Predictions of a model fitted to DFT.

ML-r2SCAN+rVV10 predicts that amorphous Sn11As4Se81Te4 (remark: a learned potential made the glass) has a density of 4.52 g/cm3.

ML-r2SCAN gives tetragonal B2S6Sr3 [I-4m2, No. 119] a bulk elastic modulus of 41.1 GPa.

ML-HSE06 predicts that a Br vacancy defect (Vac_Br) in tetragonal BrCs2I5Np [I4mm, No. 107] (remark: further charges may be stable) has a (-1/0) defect level above the top of the valence band of 2.44 eV.

ML-r2SCANh predicts that hexagonal Ba2Ge3O8 [P6_3mc, No. 186] (remark: without LO-TO splitting) has a maximum zone-center phonon frequency (no LO-TO splitting) of 784 cm-1.

ML-r2SCAN gives a (111)-oriented surface of cubic BGa7O8Th8 [F-43m, No. 216] a γ_surf of 0.95 J/m^2.

an ML model of a dielectric-dependent hybrid with spin–orbit coupling predicts that the interface of β-Ga0.5Al1.5O3 with β-In0.5Al1.5O3, coherently strained to (001)-oriented β-Al1.25In0.25Ga0.5O3 (remark: this method failed a lab check) has a VBM of β-Al1.5Ga0.5O3 relative to β-Al1.5In0.5O3 of -0.11 eV.

ML-r2SCAN+rVV10 with HSE06 band edges gives the tetragonal YPO4(100)/rhombohedral RbTbSe2(10-14) heterojunction (remark: 4f levels left out) a VBM of YPO4 relative to RbTbSe2 of -3.33 eV.

ML-HSE06 predicts that orthorhombic As2Cs6InLi5Se2Te2 [Ibam, No. 72] has a predicted band gap Eg of 2.24 eV.

ML-r2SCAN+rVV10 predicts that tetragonal BiBr5Cs2 [I4mm, No. 107] has a bulk elastic modulus of 12.7 GPa.

ML-r2SCAN+rVV10 predicts that hexagonal AsFrHg [P6_3/mmc, No. 194] has a predicted band gap Eg of 0.00 eV.

ML-HSE06 predicts that hexagonal As3H7Zr5 [P-6m2, No. 187] has a predicted band gap Eg of 0.00 eV.

ML-r2SCAN predicts that TiNb6H3Pd2W2 [P-3m1] has a formation enthalpy of -0.22 eV per atom.

ML-r2SCAN predicts that a (111)-oriented surface of orthorhombic Ba3Ge2 [Cmcm, No. 63] has a γ_surf of 0.43 J/m^2.

ML-HSE06 predicts that orthorhombic Be3P8Se9 [Pmmn, No. 59] has a predicted band gap Eg of 2.30 eV.

ML-r2SCAN predicts that W73P23Si4 glass (remark: a learned potential made the glass) has a formation energy per atom (E_form) of 0.13 eV per atom.

ML-HSE06 predicts that a Cu-on-Zn substitution (Cu_Zn) in orthorhombic GeN2Zn [Pna2_1, No. 33] (remark: further charges may be stable) has a (-1/0) defect level above the top of the valence band of 1.94 eV.

ML-HSE06 predicts that tetragonal InTaTe [P4/nmm, No. 129] has a predicted band gap Eg of 0.00 eV.

ML-r2SCAN+rVV10 predicts that an α-Ta(111)/cubic NaBr(100) junction (remark: this method failed a lab check) has an interface separation energy of 0.63 J/m^2.

ML-r2SCAN+rVV10 predicts that a Rh(001) coating on ε-TaN-structured TaN(10−11) (remark: this method failed a lab check) has a work of interfacial separation per unit area of 4.39 J/m^2.

ML-r2SCAN with HSE06 band edges predicts that a N-on-S substitution (N_S) in trigonal S4Se2W3 [P-3m1, No. 164] (remark: further charges may be stable) has a (-1/0) defect level above the top of the valence band of 0.22 eV.

ML-r2SCAN, quasi-harmonic to first order predicts that monoclinic AlBi2EuGeLi6O11 [Cc, No. 9] has a r²SCAN orientation-averaged coefficient of linear thermal expansion at room temperature of 11.1 ×10⁻⁶ K⁻¹.

ML-HSE06 gives monoclinic F48Ge3MnS8 [P2_1, No. 4] a predicted band gap Eg of 4.76 eV.

ML-r2SCAN+rVV10 with HSE06 band edges gives orthorhombic FeSi2(010) covered by orthorhombic PdSi(011) (remark: this method failed a lab check) a Schottky barrier Φn of 1.10 eV.

ML-r2SCAN+rVV10 with HSE06 band edges gives a Pb(111) coating on α-cristobalite-structured SiO2(101) a Schottky barrier Φn of 3.36 eV.